Sc3CrN4 (Pmn2_1, orthorhombic) was studied in ML-DFT (r2SCAN), where its sub-gap reflectivity R equals 0.273.
MoCr2TeO8 (Cmmm, orthorhombic) was studied in ML-hybrid DFT (HSE06), where its sub-gap reflectivity R equals 0.172.
BaSrAlF7 (P2/c, monoclinic) was studied in ML-DFT (r2SCAN), where its sub-gap reflectivity R equals 0.0381.
RbAuTe (Cmcm, orthorhombic) was studied in ML-hybrid DFT (HSE06), where its sub-gap reflectivity R equals 0.144.
Within ML-hybrid DFT (HSE06), BeIn2Te4 (I-4) is found to have a sub-gap reflectivity R of 0.236.
Within ML-hybrid DFT (HSE06), Ba4Mn3SnO12 (R-3m, rhombohedral) is found to have a sub-gap reflectivity R of 0.140.
Cs2AlOHF5 (C2/m, monoclinic) was studied in ML-DFT (r2SCAN), where its sub-gap reflectivity R equals 0.0343.
K2Na2SrMgSe4O16 (R-3m, rhombohedral) was studied in ML-hybrid DFT (HSE06), where its sub-gap reflectivity R equals 0.0523.
Sr5Au2O8 (I4/mmm, tetragonal) was studied in ML-DFT (r2SCAN), where its sub-gap reflectivity R equals 0.124.
Within ML-hybrid DFT (HSE06), CdGe5ONH5Cl2 (C2/c, monoclinic) is found to have a sub-gap reflectivity R of 0.135.
FeTi2VO6 (P1, triclinic) was studied in ML-hybrid DFT (HSE06), where its sub-gap reflectivity R equals 0.176.
BaPd2F6 (C2/c) was studied in ML-hybrid DFT (HSE06), where its sub-gap reflectivity R equals 0.070.